Estimates, from a fitted model

# ML-estimated band gap E_g [electron-volts]; ML-estimated formation enthalpy [eV/atom]
Br6 Li1 Rb2 Y1 = 5.61 -2.12
Na0.21Rb0.79AsSe2 = 1.86 -0.66
BSbHN2 = 2.83 -0.35
P1 Rb3 = 0.87 -0.34
Na2CdC = 1.27 0.25
Ge₀.₄Sn₀.₆O₂ = 3.93 -1.98
K1 Rb1 S4 Sc1 Tb1 = 3.25 -2.08
Ba₂Pr₀.₁₈Nb₀.₈₂O₄ = 3.86 -3.18
Nd2 Sb1 Te2 Tl1 = 0.55 -1.24
Ga5 Rb1 Se6 = 2.19 -0.92
SrRu₀.₂Os₀.₈O₃ = 0.27 -2.03
Tm2NbCe3O10 = 2.65 -3.74
Al3 Cs3 Mn2 Se3 Te5 = 2.30 -1.04
Na₁.₉₂K₀.₀₈AgBiTe₆ = 0.52 -0.41
PAgS2O7 = 4.21 -1.47
Ba1 Nb2 O11 V2 = 2.09 -2.80
In₀.₅Ga₁.₅HgTe₄ = 1.20 -0.38
AsS0.55Se0.45 = 1.95 -0.15
Ag1 Cs1 Se1 = 1.72 -0.83
CaMo₀.₁₉W₀.₈₁O₄ = 4.40 -2.76
Mn1.91Cd1.09TeO6 = 2.40 -1.67
GdV4AgO12 = 2.07 -2.44
Ca1 Cl2 O6 = 7.60 -0.84
Cu₂Zn₀.₃Ba₀.₇PtS₄ = 1.31 -0.75